# Output of a DFT surrogate for possibly hypothetical materials

1. TlHoS2 (R-3m): ML-r2SCAN+rVV10 average electron effective mass 0.88 m_e
2. Mo10Zn3Mn10O33 (Pc): ML-r2SCAN+U average electron effective mass 6.9 m_e
3. MgCl2·H2O (Pnma): ML-r2SCAN+rVV10 average electron effective mass 0.40 m_e
4. SnCdLi2Br6 (R3): ML-r2SCAN+rVV10 average electron effective mass 0.78 m_e